Estimates from a network trained on simulations for real and hypothetical materials (not simulated directly)

[ML-r²SCAN] AuPdCuZn (space group F-43m): first (lowest) plasmon energy = 13 eV
[ML-r²SCAN] Zn4Pd2Ag (space group R-3m): first (lowest) plasmon energy = 11 eV
[ML-r2SCAN+rVV10] IrPtBi4 (space group P2/m): first (lowest) plasmon energy = 15 eV
[ML-r²SCAN] Ca3Pd7Si2 (space group I4/mmm): first (lowest) plasmon energy = 11 eV
[ML-r²SCAN] Nb4Zr5Ga (space group Pmmm): first (lowest) plasmon energy = 17 eV
[ML-r²SCAN] Zr3NiGa2N (space group Pm): first (lowest) plasmon energy = 16 eV
[ML-r²SCAN] Ir2ZrIn (space group I4/mmm): first (lowest) plasmon energy = 15 eV
[ML-r²SCAN] Ge2Ni2Zn (space group P4/mbm): first (lowest) plasmon energy = 17 eV
[ML-r²SCAN] ZrCu2Zn3 (space group P6/mmm): first (lowest) plasmon energy = 14 eV
[ML-r²SCAN] YPt2B2 (space group Fddd): first (lowest) plasmon energy = 16 eV
[ML-r²SCAN] Nb12RhIn3 (space group Pmmm): first (lowest) plasmon energy = 19 eV
[ML-r²SCAN] CaRhAgAs (space group P4/nmm): first (lowest) plasmon energy = 13 eV
[ML-r²SCAN] MgPd6As2 (space group C2/m): first (lowest) plasmon energy = 15 eV
[ML-r²SCAN] Yb2Ni2In (space group P4/mbm): first (lowest) plasmon energy = 13 eV
[ML-r²SCAN] SnPd3B (space group I4mm): first (lowest) plasmon energy = 14 eV
[ML-r²SCAN] Ca2Mg4SnZn3 (space group P-4m2): first (lowest) plasmon energy = 11 eV
[ML-r²SCAN] Ba3Al8In4Au9 (space group Cmmm): first (lowest) plasmon energy = 11 eV
[ML-r2SCAN+rVV10] Tb5Lu2Zr3Ge5 (space group Amm2): first (lowest) plasmon energy = 15 eV
[ML-r²SCAN] V2MoGe2 (space group P4/mbm): first (lowest) plasmon energy = 20 eV
[ML-r²SCAN] Sc3Rh4Ge2 (space group P-62m): first (lowest) plasmon energy = 15 eV
[ML-r²SCAN] La2Ru2Ga2C (space group P4/mmm): first (lowest) plasmon energy = 13 eV
[ML-r²SCAN] Mg5Ni4Pd (space group P4/mmm): first (lowest) plasmon energy = 14 eV
[ML-r²SCAN] Ho3Ti6In3Ga14Ag (space group Fm-3m): first (lowest) plasmon energy = 15 eV
[ML-r²SCAN] RhAuZnAl (space group F-43m): first (lowest) plasmon energy = 16 eV
[ML-r²SCAN] Pd4RhH4 (space group I4/m): first (lowest) plasmon energy = 19 eV
[ML-r²SCAN] Mg2AlSn2 (space group C2/m): first (lowest) plasmon energy = 13 eV
[ML-r²SCAN] ScPd4In6 (space group I-42m): first (lowest) plasmon energy = 11 eV
[ML-r²SCAN] Ti2SiS (space group R3m): first (lowest) plasmon energy = 20 eV
[ML-r²SCAN] SrZrNi2As2 (space group P6_3/mmc): first (lowest) plasmon energy = 16 eV
[ML-r2SCAN+rVV10] Y8Ge4Te7As2 (space group Fd-3m): first (lowest) plasmon energy = 16 eV
[ML-r²SCAN] FPdZn6 (space group P4/mmm): first (lowest) plasmon energy = 12 eV
[ML-r²SCAN] LaMgAg2Ga2 (space group P-3m1): first (lowest) plasmon energy = 12 eV